formula & symmetry & method & worst-axis resistivity scaling figure of merit ρ$_{0}$ × λ [×10⁻¹⁶ Ω m²] \\
\hline
Sc$_{5}$Ni$_{6}$Sn & Cmmm & ML-DFT (r2SCAN) & 14 \\
BiZr$_{2}$P & R3m & ML-DFT (r2SCAN) & 154 \\